ML-HSE06 gives magnesium-site silver (Ag_Mg) in AlInMgS₄ (Pnma) (remark: further charges may be stable) a transition level below conduction band (+1/0) of 2.75 eV.